Surrogate-model predictions

Task: estimate the ML-r2SCAN+rVV10 result for tetragonal Mo<sub>5</sub>Si<sub>3</sub> (100) on a monoclinic Cu<sub>6</sub>Sn<sub>5</sub> (100) substrate.
Answer: separation work 3.23 J m⁻²

Q: What does ML-r2SCAN+rVV10 give for I4/mcm W2B(001) on I-4 Cu2ZnSnS4(100) (remark: this method failed a lab check: work of separation)?
A: The separation work is 3.38 J m⁻².

Q: What does ML-r2SCAN+rVV10 give for orthorhombic V<sub>3</sub>B<sub>4</sub> (110) on a tetragonal PrSF (001) substrate (remark: this method failed a lab check: work of separation)?
A: The separation work is 1.54 J m⁻².

Task: estimate the ML-r2SCAN+rVV10 result for orthorhombic Pt<sub>2</sub>Ge<sub>3</sub> (001) on a cubic RbBr (100) substrate (remark: this method failed a lab check: work of separation).
Answer: separation work 0.31 J m⁻²

Q: What does ML-r2SCAN+rVV10 give for Pm-3m ScRh3(100) on Fm-3m VH2(111)?
A: The separation work is 3.7 J m⁻².

Q: What does ML-r2SCAN+rVV10 give for the NiAl (110)/Si-terminated V<sub>3</sub>Si (111) interface (remark: this method has passed no lab check, and failed one on pairs that react)?
A: The ideal work of separation (W<sub>sep</sub>) is 3.33 J m⁻².

Q: What does ML-r2SCAN+rVV10 give for cubic Rb<sub>2</sub>Se (111) on a trigonal Ge<sub>2</sub>Sb<sub>2</sub>Te<sub>5</sub> (0001) substrate?
A: The separation work is 0.2 J m⁻².

Task: estimate the ML-r2SCAN+rVV10 result for Pm-3n Mo3Ge(100) on P63/mmc Mo2GaC(0001).
Answer: separation work 4.68 J m⁻²

Q: What does ML-r2SCAN+rVV10 give for cubic Co (111) on a cubic Na<sub>2</sub>S (110) substrate (remark: this method failed a lab check: work of separation)?
A: The separation work is 1.11 J m⁻².

Task: estimate the ML-r2SCAN+rVV10 result for hexagonal MnBi (10-10) on a tetragonal MgSiAs<sub>2</sub> (100) substrate (remark: this method failed a lab check: work of separation).
Answer: separation work 0.96 J m⁻²

Q: What does ML-r2SCAN+rVV10 give for cubic LiGa (110) on a cubic Ba<sub>3</sub>SnO (110) substrate?
A: The separation work is 0.8 J m⁻².

Q: What does ML-r2SCAN+rVV10 give for rhombohedral Ti<sub>8</sub>C<sub>5</sub> (01-15) on a rhombohedral GeTe (11-20) substrate (remark: this method failed a lab check: work of separation)?
A: The separation work is 2.09 J m⁻².

Q: What does ML-r2SCAN+rVV10 give for tetragonal TaMoN (001) on a hexagonal V<sub>2</sub>AlC (10-10) substrate?
A: The separation work is 1.37 J m⁻².

Task: estimate the ML-r2SCAN+rVV10 result for hexagonal Nb<sub>5</sub>N<sub>6</sub> (10-12) on a tetragonal FePt (101) substrate.
Answer: separation work 2.07 J m⁻²

Q: What does ML-r2SCAN+rVV10 give for P-62m CaAgAs(10-10) on P63mc CdSe(10-10)?
A: The separation work is 1.3 J m⁻².

Q: What does ML-r2SCAN+rVV10 give for cubic LiI (111) on an orthorhombic Ag<sub>2</sub>BaSnS<sub>4</sub> (100) substrate?
A: The separation work is 0.53 J m⁻².

Q: What does ML-r2SCAN+rVV10 give for orthorhombic Ir<sub>3</sub>Si<sub>4</sub> (100) on an orthorhombic AlInN<sub>2</sub> (100) [wurtzite (11-20)] substrate (remark: this method failed a lab check: work of separation)?
A: The separation work is 2.92 J m⁻².

Task: estimate the ML-r2SCAN+rVV10 result for the Fe (110)/Ca-terminated CaTiO<sub>3</sub> (010) interface (remark: this method failed a lab check: a work of adhesion's change between two substrates).
Answer: ideal work of separation (W<sub>sep</sub>) 1.37 J m⁻²

Q: What does ML-r2SCAN+rVV10 give for tetragonal Y<sub>2</sub>Ge<sub>2</sub>O<sub>7</sub> (001) on a tetragonal CaO<sub>2</sub> (001) substrate?
A: The separation work is 1.05 J m⁻².

Task: estimate the ML-r2SCAN+rVV10 result for orthorhombic NiB (110) on a hexagonal LiPd (10-11) substrate.
Answer: separation work 2.7 J m⁻²

Q: What does ML-r2SCAN+rVV10 give for cubic Sr<sub>3</sub>SnO (100) on an orthorhombic Si<sub>2</sub>CN<sub>4</sub> (100) substrate (remark: this method failed a lab check: work of separation)?
A: The separation work is 1.84 J m⁻².

Task: estimate the ML-r2SCAN+rVV10 result for P63/mmc GaSe(0001) on F-43m CdTe(110).
Answer: separation work 0.19 J m⁻²

Q: What does ML-r2SCAN+rVV10 give for Fm-3m VN(100) on Ibam SiSe2(010) (remark: this method failed a lab check: work of separation)?
A: The separation work is 0.45 J m⁻².

Task: estimate the ML-r2SCAN+rVV10 result for cubic Co (110) on a trigonal B<sub>2</sub>O<sub>3</sub> (01-11) substrate (remark: this method failed a lab check: work of separation).
Answer: separation work 0.53 J m⁻²